Learned estimates of DFT results for real and hypothetical materials (not simulated directly).

We ran ML-r2SCAN+rVV10 on Pb(111) on RuSi(110) (caesium chloride structure) (remark: this method failed a lab check) and found that its work of separation is 1.5 J/m². When amorphous Se91Au9 oxynitride with 28% N is calculated with ML-r2SCAN with HSE06's shift (remark: a learned potential made the glass; this method failed a lab check), the estimated Tauc optical gap is 3.1 eV. We ran ML-r²SCAN on a MoBi2(20-1) slab (space group C2/m, monoclinic) and found that its E_ads(F) from r2SCAN is -0.2 eV. We ran ML-r²SCAN on Mn2Pd6Au (space group Fmmm, orthorhombic) and found that its bulk elastic modulus is 161 GPa. We ran ML-HSE on Sr2SBr2 (space group P-3m1, trigonal) and found that its estimated bandgap is 4.6 eV. We ran ML-r2SCAN+rVV10 on P3121 Te(10-10) on C2/c ZnGeO3(10-1) (remark: this method failed a lab check) and found that its work of separation is 0.4 J/m². When amorphous Si48Mg23Y18Al11 oxynitride with 18% N is calculated with ML-r2SCAN with HSE06's shift (remark: a learned potential made the glass; this method failed a lab check), the estimated Tauc optical gap is 5.3 eV. When a Ru(10-10) contact to ML PtSe2 is calculated with ML-r2SCAN+rVV10 with HSE06 band edges (remark: this method failed a lab check), the φ_Bn is 1.3 eV. We ran ML-GGA-PBEsol on LuFe2Ge2 (space group I4/mmm, tetragonal) and found that its shear modulus of elasticity is 68 GPa. We ran ML-r²SCAN on a RbGdTe2(0001) slab (space group P63/mmc, hexagonal) and found that its ionisation energy is 1.7 eV. We ran ML-r²SCAN on La3In7Ir4 (space group C2/m, monoclinic) and found that its shear modulus of elasticity is 30 GPa. We ran ML-r2SCAN+rVV10 with HSE06 band edges on a cubic RuAl(110)/hexagonal MgTe(11-20) stack (remark: this method failed a lab check) and found that its φ_Bn is 1.3 eV. When Sb on the Sn site in ZnSnP2 (space group I-42d, tetragonal) is calculated with ML-HSE (remark: further charges may be stable), the (+1/0) thermodynamic transition level above the valence band edge is 1.3 eV. When Pm-3n V3Sn(110) on P63/mmc MoSe2(0001) is calculated with ML-r2SCAN+rVV10 with HSE06 band edges (remark: this method failed a lab check), the φ_Bn is 0.6 eV. We ran an ML model of a dielectric-dependent hybrid + SOC on the junction between β-Al0.5Ga1.5O3 and β-Al0.75In0.25GaO3, pseudomorphic on β-AlGaO3(001) (remark: this method failed a lab check) and found that its E_v(first layer) - E_v(second layer) is 0.0 eV. We ran ML-r²SCAN on a Co4Sc3SbCr4O16(001) slab (space group P2, monoclinic) and found that its ionisation energy is 4.4 eV.